# Properties predicted by machine learning for materials that may not exist

| compound | functional | remark | result |
|---|---|---|---|
| junction between InP and In0.1875Al0.8125As0.6875Sb0.3125 (substrate: GaAs0.25Sb0.75(001)) | ML-HSE06 with spin–orbit coupling | this method failed a lab check | hole barrier from the first layer into the second layer -0.34 eV |
| NiGe on N-terminated diamond(110) | ML-r2SCAN meta-GGA | - | areal energy density of the interface 5.07 J m-2 |
| amorphous AsSbSe (atomic ratio As:Sb:Se = 36:7:57) | an ML model of a learned potential | - | mass density 4.40 g/cm³ |
| Al3Mo on amorphous ZrO2 | ML-r2SCAN meta-GGA | a learned potential made the glass; this method failed a lab check | gate electrode EWF 3.68 eV |